Neural-network predictions for known or invented materials:

amorphous P33Mg29Ti25B13 oxide was studied in ML-DFT (r2SCAN) (remark: a learned potential made the glass), where its dielectric constant κ (static) equals 9.4. amorphous Ge28Sb33Se12S27 was studied in ML-DFT (r2SCAN) (remark: a learned potential made the glass), where its dielectric constant κ (static) equals 23.8. Within ML-DFT (r2SCAN), amorphous Lu47Sn33Al20 oxide (remark: a learned potential made the glass) is found to have a dielectric constant κ (static) of 14.2. amorphous Ta80Al20 oxide was studied in ML-DFT (r2SCAN) (remark: a learned potential made the glass), where its dielectric constant κ (static) equals 15.4. Within ML-DFT (r2SCAN), amorphous 45.9Al2O3·36.1HfO2·18P2O5 (remark: a learned potential made the glass) is found to have a dielectric constant κ (static) of 8.7. Within ML-DFT (r2SCAN), amorphous 83.2HfO2·11.6ZrO2·2.6Al2O3·2.6Lu2O3 (remark: a learned potential made the glass) is found to have a dielectric constant κ (static) of 19.1. amorphous Si55C45 (at.%, density 2.199 g/cm³) was studied in ML-DFT (r2SCAN) (remark: a learned potential made the glass), where its dielectric constant κ (static) equals 12.8. Within ML-DFT (r2SCAN), amorphous Ge44Te25S31 (remark: a learned potential made the glass) is found to have a dielectric constant κ (static) of 19.7. Within ML-DFT (r2SCAN), amorphous Si71Mg17B12 oxide (remark: a learned potential made the glass) is found to have a dielectric constant κ (static) of 4.64. amorphous Zr54Hf46 oxynitride with 30% N was studied in ML-DFT (r2SCAN) (remark: a learned potential made the glass), where its dielectric constant κ (static) equals 25.7. Within ML-DFT (r2SCAN), amorphous 61.5In2O3·29.1SnO2·9.4Al2O3 (remark: a learned potential made the glass) is found to have a dielectric constant κ (static) of 15.3. Within ML-DFT (r2SCAN), amorphous Ge23Si39Te38 (remark: a learned potential made the glass) is found to have a dielectric constant κ (static) of 17.0.